rhombohedral ordered Ba1.5Sr0.5ZnWO6 (R3m), point defect V_Ba, in the growth that favours it most; ML-r2SCAN with HSE06 band edges (remark: further charges may be stable); defect formation energy at the valence band maximum (q = 0): 4.45 eV
rhombohedral Ba2Zr7O16 (R-3), point defect Mn_Zr, in the growth that favours it most; ML-r2SCAN with HSE06 band edges (remark: further charges may be stable); defect formation energy at the valence band maximum (q = 0): 1.46 eV
ZnCd3Te8As4Se2 (I-42m), Te on Cd's site, in the growth that favours it most; ML-r2SCAN+rVV10 with HSE06 band edges (remark: further charges may be stable); defect formation energy at the valence band maximum (q = 0): 1.08 eV
Mg5Si11 (P1), Mg vacancy, in the growth that favours it most; ML-r2SCAN with HSE06 band edges (remark: further charges may be stable); defect formation energy at the valence band maximum (q = 0): 1.73 eV
rhombohedral Ca3ZnPtO6 (R-3c), point defect Pt_Zn, in the growth that favours it most; ML-r2SCAN with HSE06 band edges (remark: further charges may be stable); defect formation energy at the valence band maximum (q = 0): 0.87 eV
tetragonal LiZn2LaS4 (I-42m), point defect H_S, in the growth that favours it most; ML-r2SCAN with HSE06 band edges (remark: further charges may be stable); defect formation energy at the valence band maximum (q = 0): 2.52 eV
trigonal K2GeF6, point defect H_i, in the growth that favours it most; ML-r2SCAN with HSE06 band edges (remark: further charges may be stable); defect formation energy at the valence band maximum (q = 0): 2.97 eV
tetragonal ZnP2 (P43212), point defect Ge_P, in the growth that favours it most; ML-r2SCAN with HSE06 band edges (remark: further charges may be stable); defect formation energy at the valence band maximum (q = 0): 1.17 eV